Ca2InGaOHf2 (Pnma) by ML-r2SCAN meta-GGA => estimated band gap 0.00 eV